Mg3WPd12 (P4/mmm) / ML-r2SCAN / stiffness matrix element C33: 202 GPa
LaRhPdIn (P-3m1) / ML-r2SCAN / stiffness matrix element C33: 102 GPa
Ca3Mn2Te2O12 (P21/m) / ML-r²SCAN+U / stiffness matrix element C33: 233 GPa
Hf19Nb3C4N12 (R-3m) / ML-r2SCAN / stiffness matrix element C33: 428 GPa